Estimated by a model fitted to DFT

P42/mnm Ti2N(110) on I41md NbAs(101); ML-predicted r2SCAN+rVV10; work of separation (WoS): 3.84 J/m^2
Ti5Al2C3(0001) on top of GeF2(100); ML-predicted r2SCAN+rVV10 (remark: this method failed a lab check: work of separation); work of separation (WoS): 2.86 J/m^2
Sn(110) on top of MgAl2C2(10-11); ML-predicted r2SCAN+rVV10 (remark: this method failed a lab check: work of separation); work of separation (WoS): 0.84 J/m^2
P21/c MoO2(100) on Fm-3m Co(100); ML-predicted r2SCAN+rVV10; work of separation (WoS): 2.23 J/m^2
Fm-3m TaC(100) on P63/mmc BaAgP(10-10); ML-predicted r2SCAN+rVV10 (remark: this method failed a lab check: work of separation); work of separation (WoS): 0.9 J/m^2
Cu3Al(001) on top of RbDyS2(10-11); ML-predicted r2SCAN+rVV10 (remark: this method failed a lab check: work of separation); work of separation (WoS): 0.87 J/m^2
Fm-3m Ni(100) on P63/mmc Co(0001); ML-predicted r2SCAN+rVV10; work of separation (WoS): 4.33 J/m^2
Ni3Se2(10-11) on top of ScNi2(111); ML-predicted r2SCAN+rVV10; work of separation (WoS): 2.97 J/m^2